Machine-learning estimates, not calculations

According to surrogate r2SCAN+rVV10, P-3m1 Hf2N2S(0001) with a P-3m1 CaMg2N2(0001) overlayer has a work of separation of 2 J/m².

According to surrogate r2SCAN+rVV10, I-43d Y2C3(100) with a P4/mmm TiAlN2(110) [rock salt (100)] overlayer has a work of separation of 1.6 J/m².

At the surrogate r2SCAN+rVV10 level, Im-3m Ta(111) on P63/mmc Tm(10-11) shows a work of separation of 3.4 J/m².

At the surrogate r2SCAN+rVV10 level, P63mc InN(0001)A with a Cmcm YGe3(001) overlayer (remark: this method failed a lab check: work of separation) shows a work of separation of 2.2 J/m².